Estimated by a model fitted to DFT

{"compound": "beta-Ga2O3", "space_group": "C2/m", "system": "Nb on Ga's site next to interstitial Li", "method": "ML-hybrid DFT (HSE06)", "binding energy (positive if they attract) (Fermi level at the host's own trapped hole's level) [eV]": -0.66}
{"compound": "MgO", "space_group": "Fm-3m", "system": "As on Mg's site next to Be on Mg's site", "method": "estimated hybrid DFT (HSE06)", "remark": "shallow levels aren't counted", "transition level above valence band (+3/+2) [eV]": 2.19}
{"compound": "gallium nitride", "system": "vacancy-mediated W diffusion on the Ga sublattice, q=0", "method": "surrogate hybrid DFT (HSE06)", "migration barrier [eV]": 3}
{"compound": "α-quartz silica", "space_group": "P3221, No. 154", "system": "N-N pair (N_i–N_i)", "method": "ML-estimated hybrid DFT (HSE06)", "binding energy (positive if they attract) (N_i(0) + N_i(0) → N_i–N_i(0)) [eV]": 2.9}
{"compound": "bixbyite indium oxide", "system": "Be-N pair (Be_In–N_O)", "method": "ML-estimated hybrid DFT (HSE06)", "binding energy (positive if they attract) (Fermi level at the conduction band's bottom) [eV]": -0.41}
{"compound": "baddeleyite-type hafnium oxide", "system": "Sn-H pair (Sn_Hf–H_i)", "method": "ML-estimated hybrid DFT (HSE06)", "remark": "shallow levels aren't counted", "transition level above valence band (-1/-3) [eV]": 4.81}
{"compound": "germanium", "system": "Cd_i migration, q=+2", "method": "ML-DFT (r2SCAN)", "migration barrier [eV]": 0.44}
{"compound": "ordered Hf0.5Zr0.5O2", "space_group": "Pc, No. 7", "system": "vacancy-Cu pair (V_O–Cu_i), ordered alloy", "method": "ML-estimated hybrid DFT (HSE06)", "binding energy (positive if they attract) (between neutral defects) [eV]": 1.53}